# Values estimated by a neural network for known or invented materials (not first-principles results)

Calculations on Pt(111) on LiAlO2(100) (γ-LiAlO2 structure) with ML-r2SCAN+rVV10 with HSE06 band edges yield a Schottky barrier height for electrons of 3.26 eV.

With ML-r2SCAN+rVV10 with HSE06 band edges, we obtain for the Cu3Au(111)/HfO2(−111) (baddeleyite type) interface a Schottky barrier height for electrons of 2.10 eV.

With ML-r2SCAN+rVV10 with HSE06 band edges, we obtain for the Ir(111)/lithiophosphate-type Li3PO4(010) interface a Schottky barrier height for electrons of 4.75 eV.

Calculations on the Ti(0001)/orthorhombic perovskite-type NaTaO3(010) interface with ML-r2SCAN+rVV10 with HSE06 band edges yield a Schottky barrier height for electrons of 0.07 eV.

Calculations on the Fe(110)/bismite-type Bi2O3(−101) interface with ML-r2SCAN+rVV10 with HSE06 band edges yield a Schottky barrier height for electrons of 1.30 eV.

Calculations on the Ag(001)/wolframite-type InTaO4(−111) interface with ML-r2SCAN+rVV10 with HSE06 band edges yield a Schottky barrier height for electrons of 2.05 eV.

With ML-r2SCAN+rVV10 with HSE06 band edges, we obtain for Sr(111) on PbWO4(101) (scheelite structure) a Schottky barrier height for electrons of 0.74 eV.

Calculations on the Y(0001)/rhombohedral trifluoride-type AlF3(01−12) interface with ML-r2SCAN+rVV10 with HSE06 band edges yield a Schottky barrier height for electrons of 2.46 eV.